Calculated results with some random noise added

Formula, Symmetry, Case, Theory, Remark, Result
o-HfO2, "Pca21, No. 29", lanthanum on the hafnium site neighboring fluorine on the oxygen site, approximate HSE, -, (1+/0) defect level above the top of the valence band 1.16 eV
alpha-Al2O3, R-3c, Si on Al's site next to a vacancy of Al, approximate HSE, Si_Al–v_Al can rearrange into a lower defect, (0/1−) defect level above the top of the valence band 1.29 eV
AlN, -, aluminum monovacancy neighboring hafnium on the aluminum site, approximate HSE, -, (2+/1+) defect level above the top of the valence band -0.75 eV
alpha-quartz SiO2, -, magnesium on the silicon site neighboring aluminum on the silicon site, approximate HSE, -, (1−/2−) defect level above the top of the valence band 3.47 eV
HfZrO4, Pc, "Ga on Hf's site next to Mg on Hf's site, an ordered alloy", approximate HSE, the host may rearrange around Ga_Hf–Mg_Hf(+2); the host may rearrange around Ga_Hf–Mg_Hf(+1), (2+/1+) defect level above the top of the valence band 0.34 eV
monoclinic Ga2O3, -, lithium on the gallium site neighboring aluminum on the gallium site, approximate HSE, -, (1−/2−) defect level above the top of the valence band 1.19 eV
GaN, -, zinc on the gallium site neighboring fluorine on the nitrogen site, approximate HSE, -, (1+/1−) defect level above the top of the valence band 3.66 eV